{"formula": "Tl3Co/a-HfSiO4 gate stack", "xc": "ML-r2SCAN", "remark": "a learned potential made the glass", "ideal work of separation with unrelaxed surfaces [J/m2]": 0.27}
{"formula": "Fm-3m TiN(100) on Ia-3d Y3Al5O12(110)", "xc": "ML-r2SCAN+rVV10 with HSE06 band edges", "remark": "this method failed a lab check", "Schottky barrier Φn [eV]": 1.71}
{"formula": "amorphous Ge0.55S0.29Te0.09In0.07", "xc": "ML-r2SCAN+rVV10", "remark": "a learned potential made the glass", "Young's modulus [GPa]": 48.4}
{"formula": "Cd(0001) coating on Na2O(110)", "xc": "ML-r2SCAN+rVV10 with HSE06 band edges", "Schottky barrier Φn [eV]": 0.79}
{"formula": "SrZr4P6O24", "sg": "R-3, no. 148", "case": "Zr on the Sr site (ZrSr)", "xc": "ML-DD-RSH-CAM", "remark": "further charges may be stable", "acceptor ionization energy (-1/0) [eV]": 7.68}
{"formula": "Sr9Bi2Te6", "sg": "P-1", "xc": "ML-r2SCAN+rVV10", "modulus of rigidity [GPa]": 18.5}
{"formula": "crystalline Y on amorphous HfSiO4 with 7 O/nm² between them", "xc": "ML-r2SCAN", "remark": "a learned potential made the glass", "ideal work of separation with unrelaxed surfaces [J/m2]": 2.92}
{"formula": "SrSb2Te4", "sg": "Pbcn, no. 60", "xc": "ML-vdW-DF3-opt2", "estimated band-gap energy [eV]": 0.46}
{"formula": "cubic HfRu(110) contact to tetragonal CdZnTe2(100) [zincblende (110)]", "xc": "ML-r2SCAN+rVV10 with HSE06 band edges", "remark": "this method failed a lab check", "Schottky barrier Φn [eV]": 0.24}
{"formula": "DyIr6Ge3As", "sg": "P-6m2", "xc": "ML-r2SCAN", "modulus of rigidity [GPa]": 89}
{"formula": "In3Ag2Ca2", "sg": "C2/m, no. 12", "xc": "ML-r2SCAN", "Drude plasma frequency [eV]": 4.79}
{"formula": "a-DyNbS4 on GaN", "xc": "ML-r2SCAN with hybrid band edges", "remark": "a learned potential made the glass; this method failed a lab check; 4f levels left out", "conduction-band edge of DyNbS4 above that of GaN [eV]": 0.68}
{"formula": "La4AsTe3", "sg": "R-3m, no. 166", "xc": "ML-r2SCAN+rVV10", "Drude plasma frequency [eV]": 3.64}
{"formula": "ZnTi4Si7", "sg": "I-4m2, no. 119", "xc": "ML-r2SCAN", "Drude plasma frequency [eV]": 2.72}
{"formula": "Nb3Sn/GaN(10-10) metal-semiconductor junction", "xc": "ML-r2SCAN with HSE06 band edges", "remark": "this method failed a lab check", "Schottky barrier Φn [eV]": 0.90}
{"formula": "Zn4Cu15Sn2Pd3", "sg": "P1", "xc": "ML-r2SCAN", "Drude plasma frequency [eV]": 5.35}
{"formula": "Sc0.48Al0.37Zr0.15 glass", "xc": "ML-r2SCAN", "remark": "a learned potential made the glass; the modulus is about 15% above a fully relaxed glass's", "Young's modulus [GPa]": 80}
{"formula": "Os(0001) coating on Bi2O3(−101)", "xc": "ML-r2SCAN+rVV10 with HSE06 band edges", "Schottky barrier Φn [eV]": 1.58}
{"formula": "SnY5Te2ICl4", "sg": "R-3m, no. 166", "xc": "ML-HSE06", "estimated band-gap energy [eV]": 0.00}
{"formula": "Th4Si3S", "sg": "I4/mmm, no. 139", "xc": "ML-r2SCAN", "K0 [GPa]": 97}
{"formula": "H13C15N7O5", "sg": "P42/m", "xc": "ML-r2SCAN+rVV10", "hole eff. mass [m0]": 7.6}
{"formula": "Ba3ZnPu2O9", "sg": "P-3m1", "case": "Ba migration by the interstitial mechanism, charge: 2, path: the easiest", "xc": "ML-r2SCAN on a learned potential's paths", "migration energy barrier [eV]": 0.53}
{"formula": "Zr3Ca6O10S2 (100)", "sg": "P2_1/c, no. 14", "xc": "ML-r2SCAN", "VBM depth below vacuum [eV]": 5.98}
{"formula": "monoclinic Cu2GeSe3(010) covered by NaCl-type LiI(111)", "xc": "ML-r2SCAN+rVV10 with HSE06 band edges", "valence-band edge of LiI above that of Cu2GeSe3 [eV]": -1.07}
{"formula": "UBi6O12", "sg": "R-3, no. 148", "xc": "ML-PBEsol", "formation energy from the elements [eV/atom]": -1.66}
{"formula": "Cd4Te3S (230)", "sg": "Pmc2_1, no. 26", "xc": "ML-r2SCAN", "VBM depth below vacuum [eV]": 5.71}
{"formula": "Al0.75Ga0.25As0.75Sb0.25/Si0.875Sn0.125 heterostructure (substrate: Al0.5Ga0.5As(001))", "xc": "ML-HSE06+SOC", "remark": "this method failed a lab check", "conduction-band edge of Si0.875Sn0.125 above that of Al0.75Ga0.25As0.75Sb0.25 [eV]": -0.44}
{"formula": "In3ScNiO7", "sg": "P2_1/c, no. 14", "xc": "ML-HSE06", "formation energy from the elements [eV/atom]": -2.00}
{"formula": "β-Al0.75In0.5Ga0.75O3/β-Al0.75In0.25GaO3 heterostructure (substrate: β-Ga2O3(010))", "xc": "an ML model of a dielectric-dependent hybrid+SOC", "remark": "this method failed a lab check", "conduction-band edge of β-Al0.75In0.25GaO3 above that of β-Al0.75In0.5Ga0.75O3 [eV]": 0.57}
{"formula": "Zn3MgSe4", "sg": "I-42m, no. 121", "xc": "ML-HSEsol", "formation energy from the elements [eV/atom]": -0.99}
{"formula": "Ca5SrO6", "sg": "C2/m, no. 12", "case": "temperature: 300 K", "xc": "ML-r2SCAN", "lattice thermal conductivity κl in the absence of isotopic disorder [W/mK]": 9.7}
{"formula": "C10H12F6IO2P", "sg": "P-1, no. 2", "xc": "ML-r2SCAN+rVV10", "hole eff. mass [m0]": 10.0}